Task: estimate the ML-DFT-r2SCAN result for Cr₃Fe₃Ge₂ [Pmmm].
Answer: hydrostatic bulk modulus 116 GPa

Task: estimate the ML-r2SCAN+rVV10 result for the P6₃/mmc Pm (0001)/Pmn2₁ Ag₃PS₄ (010) interface.
Answer: interface dipole -1.6 eV

Q: What does ML-r2SCAN with HSE06 band edges give for O on the As site in ZnScAsO [P4/nmm] (growth conditions most conducive to defect formation) (remark: further charges may be stable)?
A: The formation energy with Fermi level at valence band top (charge 0) is 2.5 eV.

Task: estimate the ML-DFT-r2SCAN result for CdP₅ [Pna2₁].
Answer: highest polar longitudinal frequency 484 cm-1